Properties predicted by machine learning for possibly hypothetical materials (not calculations)

Within ML-r²SCAN+rVV10, C40H24As6O8Zn2 (P-1) is found to have a me* of 5.0 m_e.